Output of a DFT surrogate for possibly hypothetical materials

Task: estimate the ML-r2SCAN+U result for a (102) slab of Cs2Y2Ti3O10 (P21/c, No. 14) (from the bulk band edges).
Answer: ionisation energy 5.2 eV

Task: estimate the ML-DFT (r2SCAN) result for MnFeAlSi (F-43m, No. 216).
Answer: mean linear CTE at 300 K 12 ppm/°C

Q: What does ML-r2SCAN+rVV10 give for Gd2PI2 (P-3m1)?
A: The shear modulus μ is 18 GPa.

Task: estimate the ML-DFT (r2SCAN) result for the (10-1) surface of TeSe2O6 (P21/c) (from the bulk band edges).
Answer: ionisation energy 6.3 eV

Q: What does ML-DFT (r2SCAN) give for Sc2IrSi (P21/m, No. 11)?
A: The plasma frequency is 3.2 eV.

Q: What does ML-r2SCAN+rVV10 give for C12H8B2Br2O2 (P21/c, No. 14)?
A: The average electron effective mass is 4 m_e.

Q: What does ML-r2SCAN+rVV10 give for amorphous tungsten-carbon-hydrogen (33 at.% W, 63 at.% C and 4 at.% H, ρ = 2.449 g/cm³) (remark: a learned potential made the glass)?
A: The ΔE_f is 0.5 eV atom⁻¹.

Task: estimate the ML-r2SCAN+rVV10 result for P6H6S6 (P21/c, No. 14).
Answer: shear modulus μ 7 GPa

Task: estimate the ML-DFT (r2SCAN) result for nickel containing dissolved technetium at 600 kelvin.
Answer: grain boundary segregation free energy -0.2 eV

Task: estimate the ML-r2SCAN+rVV10 result for CsCrTe2 (C2/m, No. 12).
Answer: effective mass of holes 0.8 m_e

Task: estimate the ML-DFT (r2SCAN) result for TiAs2O7 (C2/c).
Answer: static dielectric constant κ 18

Q: What does ML-DFT (r2SCAN) give for GePtAl (P-62m)?
A: The room-temperature resistivity is 22 μΩ·cm.

Task: estimate the ML-DFT (r2SCAN) result for Mg3W2O9 (P21/m, No. 11).
Answer: static dielectric constant κ 6.0

Task: estimate the ML-r2SCAN+rVV10 result for Y4Hf3Te (Pma2, No. 28).
Answer: predicted band-gap energy 0.0 eV

Task: estimate the ML-DFT (r2SCAN) result for Ca2TiZrS6 (P21/c, No. 14).
Answer: formation energy from the elements -1.9 eV atom⁻¹

Q: What does ML-r2SCAN+U give for KMnF3 (Imma, No. 74) (at 300 K)?
A: The monoisotopic lattice thermal conductivity is 1.5 W/m·K.